ML estimates for materials that may not exist (not calculations).

1L-SnS₂/Zr(0001) was studied in ML-r2SCAN+rVV10 with HSE06 band edges (remark: this method failed a lab check), where its electron barrier equals 1.10 eV.
monolayer phosphorene on Bi(01-12) was studied in ML-r2SCAN+rVV10 with HSE06 band edges (remark: this method failed a lab check), where its electron barrier equals 0.48 eV.
Within ML-r2SCAN+rVV10 with HSE06 band edges, 1L-BiOI/Sb(0001) (remark: this method failed a lab check) is found to have an electron barrier of -0.25 eV.
monolayer WS2 on Cu(110) was studied in ML-r2SCAN+rVV10 with HSE06 band edges (remark: this method failed a lab check), where its electron barrier equals 0.56 eV.
Within ML-r2SCAN+rVV10 with HSE06 band edges, 1L-GaSe/Cu₃Au(111) (remark: this method failed a lab check) is found to have an electron barrier of 0.77 eV.
1L-Sb₂Te₃/VSe₂ was studied in ML-r2SCAN+rVV10 with HSE06 band edges (remark: this method failed a lab check), where its electron barrier equals 0.42 eV.
Within ML-r2SCAN+rVV10 with HSE06 band edges, 1L-GaS/Nb(100) (remark: this method failed a lab check) is found to have an electron barrier of 1.71 eV.
Within ML-r2SCAN+rVV10 with HSE06 band edges, monolayer PtTe2 on RuAl(110) (remark: this method failed a lab check) is found to have an electron barrier of 0.96 eV.
1L-Sb₂Te₃/CuZn(110) was studied in ML-r2SCAN+rVV10 with HSE06 band edges (remark: this method failed a lab check), where its electron barrier equals -0.29 eV.
Within ML-r2SCAN+rVV10 with HSE06 band edges, 1L-WSe₂/Au(100) (remark: this method failed a lab check) is found to have an electron barrier of 0.93 eV.
1L-WS₂/Ag(110) was studied in ML-r2SCAN+rVV10 with HSE06 band edges (remark: this method failed a lab check), where its electron barrier equals 0.39 eV.
1L-h-BN/Cu₃Au(111) was studied in ML-r2SCAN+rVV10 with HSE06 band edges (remark: this method failed a lab check), where its electron barrier equals 3.27 eV.